Approximate values: calculated results with some random noise added.

With the approximate PBE0 functional, the trap level E_t − E_v (0/−2) for F on O's site next to N on O's site in θ-Al2O3 (C2/m) works out to 7.28 eV.
The trap level E_t − E_v (−1/−4) obtained with approximate r²SCAN for the V_Si defect in zircon-type ZrSiO₄ (remark: the host may rearrange around v_Si(-1); v_Si can rearrange into a lower defect) is 2.17 eV.
The value we adopt for the approximate r²SCAN trap level E_t − E_v (+2/+1) of the V_O defect in ceria (CeO₂) (Fm3̄m, #225) (remark: a lower state of v_O(+1) may be missing) is about 2.42 eV.
Result for a nearest-neighbor Cu_Zn–Sn_Zn pair in wurtzite ZnO (remark: at or just beyond a band edge in HSE06), approximate HSE06 level, trap level E_t − E_v (+1/0): about 3.3 eV.
Using approximate HSE06, we find that the trap level E_t − E_v (+2/+1) for a nearest-neighbor F_O–N_O pair in ferroelectric orthorhombic HfO₂ is 1.83 eV.
The approximate HSE06 data give the trap level E_t − E_v (+3/+2) for Al on In's site next to N on O's site in bixbyite In2O3 (Ia-3) (remark: the host may rearrange around Al_In–N_O(+3)) as 1.7 eV.
Approximate r²SCAN puts the trap level E_t − E_v (+3/+2) for a nearest-neighbor Cl_C–V_C pair in 4H-SiC (P6₃mc, #186) at 0.11 eV.
What does approximate PBE0 give for the trap level E_t − E_v (0/−1) of a nearest-neighbor Ga_Si–Zr_Si pair in α-quartz SiO₂ (P3₂21, #154)? 2.5 eV.
Within the approximate PBE0 approximation, the trap level E_t − E_v (−1/−4) for a nearest-neighbor Si_Hf–V_Hf pair in ordered Hf₀.₅Zr₀.₅O₂ (Pc, #7, modeled as an ordered alloy) (remark: the host may rearrange around Si_Hf–v_Hf(-1); Si_Hf–v_Hf(-4) may not be converged) takes the value about 2.01 eV.
The approximate r²SCAN functional places the trap level E_t − E_v (+7/+6) for a nearest-neighbor S_O–Cuᵢ pair in m-HfO₂ (remark: S_O–Cu_i(+7) may not be converged; S_O–Cu_i(+6) may not be converged; the host may rearrange around S_O–Cu_i(+7); a level of S_O–Cu_i may be missing) at 0.41 eV.
The trap level E_t − E_v (+4/+3) that approximate HSE06 assigns to a nearest-neighbor La_Hf–N_O pair in zircon-type HfSiO₄ (remark: La_Hf–N_O(+4) may not be converged; the host may rearrange around La_Hf–N_O(+3); the host may rearrange around La_Hf–N_O(+4)) is about 0.9 eV.
Estimated trap level E_t − E_v (−2/−3) for a nearest-neighbor N_P–V_In pair in ZB InP (remark: N_P–v_In can rearrange into a lower defect) (approximate HSE06): about 0.50 eV.
The approximate r²SCAN value of the trap level E_t − E_v (+2/0) for a nearest-neighbor Al_Zn–Al_Zn pair in zincblende ZnS is about 2.94 eV.
According to approximate r²SCAN, the trap level E_t − E_v (+5/+4) for N on O's site in monoclinic ZrO2 (P21/c) equals about 0.31 eV.
The approximate PBE0 number for the trap level E_t − E_v (+1/−1) of Sn on Ga's site next to a vacancy of In in InGaZnO4 (P2/m, an ordered alloy) (remark: the host may rearrange around Sn_Ga–v_In(+1); Sn_Ga–v_In(-1) can rearrange into a lower defect; Sn_Ga–v_In can rearrange into a lower defect) is about 1.5 eV.
If approximate r²SCAN is used for a nearest-neighbor V_O–Hᵢ pair in hafnon (HfSiO₄), the resulting trap level E_t − E_v (−1/−2) is about 5.17 eV.
